Machine-learning estimates, not calculations

Calculations on the Te-Y pair (Te(O)–Y(Hf)) in monoclinic ordered Hf0.5Zr0.5O2 (Pc, monoclinic) (an ordered alloy) with ML-HSE06 (remark: shallow levels aren't counted) yield an ε(+3/+1) − E_v of 1.48 eV.
With ML-HSE06, we obtain for the In-La pair (In(Hf)–La(Hf)) in m-hafnium oxide an association energy for neutral pair from neutral constituents (positive if bound) of 1.25 eV.
With estimated HSE06, we obtain for the Ga-Li pair (Ga(Sn)–Li(Sn)) in cassiterite (tin dioxide) (remark: shallow levels aren't counted) an E_c − ε(−3/−4) of 0.29 eV.
With ML-estimated HSE06, we obtain for F on S's site next to interstitial O in 2H-MoS2 (P63/mmc) (remark: shallow levels aren't counted) an E_c − ε(+1/0) of 0.89 eV.